Machine-learning estimates for possibly hypothetical materials.

* Ti$_5$Ru$_4$Ir (P4/mmm, No. 123): ML-DFT-r2SCAN bare plasma frequency ω$_{pl}$ 3.8 eV